ML-estimated bandgap of KYSe2 is 3.3 eV at RT.
ML-estimated bandgap of Na8TiSb4 is 0.64 eV at RT.
ML-estimated bandgap of SrGe0.93Cd0.07O3 (Pm-3m) is 2.8 eV at RT.
ML-estimated bandgap of GeNCl is 3.5 eV at RT.
ML-estimated bandgap of Cs2NaY0.9N0.1I6 is 5.2 eV at RT.
ML-estimated bandgap of CdOSrTe is 1.9 eV at RT.
ML-estimated bandgap of CrCa2O5 is 2.8 eV at RT.
ML-estimated bandgap of Sn0.1Mg0.9Se0.97S0.03 is 3.4 eV at RT.
ML-estimated bandgap of KYHgSe3 is 2.4 eV at RT.
ML-estimated bandgap of SrLaCuS3 is 2.7 eV at RT.
ML-estimated bandgap of Tl0.192Rb0.128Bi2Te3 is 0.13 eV at RT.
ML-estimated bandgap of Cr0.5Mo0.5B2Pb6O12 is 2.3 eV at RT.